# ML estimates for possibly hypothetical materials (not simulated directly)

With ML-r²SCAN, we obtain for the TiOs/GaN(0001) interface a γ_int of 2.02 J m-2. Calculations on Ba₀.₈Nb₀.₂O₁.₃ glass with ML-r2SCAN+rVV10 (remark: a learned potential made the glass) yield an E-modulus of 40.7 GPa. Calculations on monoclinic K₂ZrTe₃ in C2/m with ML-r2SCAN+rVV10 (remark: without LO-TO splitting) yield a highest phonon wavenumber at q = 0 (without LO–TO splitting) of 190 cm-1. With ML-HSE06, we obtain for a (113) slab of monoclinic Ba₆Rh₂PBr₃ in C2/m (from the bulk band edges) a valence band maximum below the vacuum level of 3.26 eV. With ML-r²SCAN, we obtain for a neutral missing Co atom in orthorhombic YCoZn₂ in Cmcm (cobalt-rich environment) a defect formation enthalpy ΔH_f of 0.50 eV. With ML-r2SCAN+rVV10, we obtain for the (001) surface of HfSn2S4 in Pnma a valence band maximum below the vacuum level of 5.36 eV. Calculations on La2Ni3 on β-Ga2O3(100) with ML-r2SCAN with HSE06 band edges (remark: this method failed a lab check) yield an electron Schottky barrier of 0.04 eV. Calculations on a (100) slab of orthorhombic TiWGa in Cmcm with ML-r²SCAN yield a work function of 4.36 eV. Calculations on tetragonal HfFeSi in P4/nmm with ML-r²SCAN yield an unscreened plasma frequency of 3.20 eV. Calculations on cubic Sc₃InN(110) on a cubic BP(100) substrate with ML-r2SCAN+rVV10 with HSE06 band edges (remark: this method failed a lab check) yield an electron Schottky barrier of 1.04 eV. With ML-r²SCAN, we obtain for trigonal Ta₂ReB₂C₂ in P3̄1c a formation energy of -0.47 eV atom⁻¹. Calculations on β-Al0.5In0.25Ga1.25O3/β-Al1.5In0.25Ga0.25O3 on β-Al0.75In0.25GaO3(001) with an ML model of a dielectric-dependent hybrid with spin–orbit coupling (remark: this method failed a lab check) yield a valence band offset ΔE_v (positive if lower in β-Al₁.₅In₀.₂₅Ga₀.₂₅O₃) of 0.37 eV. With an ML model of a dielectric-dependent hybrid with spin–orbit coupling, we obtain for the LaScO₃/KTaO₃ interface, pseudomorphic on BaSnO₃(001) (remark: this method failed a lab check) a valence band offset ΔE_v (positive if lower in KTaO₃) of -0.13 eV. Calculations on monoclinic Li₂UCl₈ in C2/m with ML-r2SCAN+rVV10 yield a conduction-band effective mass of 23.5 m₀. With ML-r2SCAN+U, we obtain for Ba5(Se2O5)2(HSeO3)2Br4 in C2/c a conduction-band effective mass of 4.3 m₀. With ML-r2SCAN+rVV10, we obtain for orthorhombic Y₈Ta₃In₂N₂ in Ibam a formation energy of -0.63 eV atom⁻¹.